Estimated by a model fitted to DFT

## 4H-SiC (P6₃mc), Ge-Be pair (Ge_C–Be_Si)
ML-predicted HSE results
E_bind (Be_Si⁻¹ + Ge_C⁰ → (Be_Si–Ge_C)⁻¹, positive if bound): 1.47 eV

## low quartz (SiO₂), Se-Ge pair (Se_O–Ge_Si)
surrogate HSE results
E_bind (EF at the VBM, positive if bound): 0.99 eV

## monoclinic ZrO₂, N-Na pair (Nᵢ–Na_Zr)
surrogate HSE results
E_bind (EF at the CBM, positive if bound): -0.94 eV

## zinc-blende GaAs, vacancy-I pair (V_As–I_As)
estimated HSE results
E_bind (neutral pair from neutral constituents, positive if bound): 1.66 eV

## diamond cubic Si, Na-O pair (Naᵢ–O_Si)
estimated HSE results
E_bind (O_Si⁻¹ + Naᵢ⁺¹ → (O_Si–Naᵢ)⁰, positive if bound): 1.33 eV

## wurtzite AlN (P63mc), vacancy of N next to interstitial Be
ML-estimated HSE results
E_bind (V_N⁻¹ + Beᵢ⁰ → (V_N–Beᵢ)⁻¹, positive if bound): 2.19 eV

## HfO₂ (Pca2₁), As-Al pair (As_Hf–Al_Hf)
estimated HSE results
E_bind (Fermi level at the host's own trapped hole's level, positive if bound): 0.48 eV

## alpha-Ge, Fe-O pair (Feᵢ–O_Ge)
estimated HSE results
E_bind (O_Ge⁰ + Feᵢ⁺¹ → (O_Ge–Feᵢ)⁺¹, positive if bound): 1.06 eV

## CuAu-I ordered GaInAs₂ (P-4m2), vacancy-Cl pair (V_Ga–Cl_As), an ordered alloy
ML-HSE results
E_bind (neutral pair from neutral constituents, positive if bound): 3.02 eV

## alpha-Al2O3 (R-3c), Cl on O's site next to Nb on Al's site
ML-HSE results
E_bind (EF at midgap, positive if bound): -0.24 eV

## beta-Ga₂O₃, Zr-C pair (Zr_Ga–C_Ga)
ML-HSE results
E_bind (C_Ga⁺² + Zr_Ga⁺¹ → (C_Ga–Zr_Ga)⁺³, positive if bound): -0.27 eV

## diamond (C), Cr-S pair (Crᵢ–S_C)
ML-HSE results
E_bind (S_C⁻¹ + Crᵢ⁻¹ → (S_C–Crᵢ)⁻², positive if bound): 3.27 eV

## wurtzite ZnO (P6₃mc), H-P pair (Hᵢ–P_Zn)
ML-predicted HSE results
E_bind (P_Zn⁺³ + Hᵢ⁺¹ → (P_Zn–Hᵢ)⁺⁴, positive if bound): -1.08 eV

## beta-Si₃N₄, Li-C pair (Li_Si–C_N)
ML-predicted HSE results
E_bind (neutral pair from neutral constituents, positive if bound): 2.91 eV

## zinc-blende SiGe (F-43m), Co-B pair (Coᵢ–B_Si), an ordered alloy
ML-estimated HSE results
E_bind (B_Si⁻¹ + Coᵢ⁺¹ → (B_Si–Coᵢ)⁰, positive if bound): 0.5 eV

## bixbyite In2O3 (Ia-3), Cl on O's site next to N on O's site
ML-estimated HSE results
E_bind (Cl_O⁺¹ + N_O⁰ → (Cl_O–N_O)⁺¹, positive if bound): 0.07 eV